Fm-3m CaTe(100) on P63/mmc Li3As(10-10) / ML-r2SCAN+rVV10 with HSE06 band edges / valence band discontinuity ΔEv (positive if higher in CaTe) -0.64 eV